Machine-learning estimates, not calculations

Formula & Method & Remark & Ideal work of separation [J/m²] \\
\hline
Ni(001) deposited on NbC(110) & ML-r2SCAN+rVV10 & this method has passed no lab check, and failed one on pairs that react & 4.49 \\
Cmcm BaPd(010) on Pnma BaI2(001) & ML-r2SCAN+rVV10 & this method failed a lab check: work of separation & 0.45 \\